Formula & Symmetry & Method & Result \\
\hline
Rh$_{12}$CuSi$_3$ & P4/mmm & ML-r2SCAN & 550 nm reflectance 67.7 % \\
AuCu3-type TmTl$_3$ & - & ML-r2SCAN & 633 nm reflectance 78.6 % \\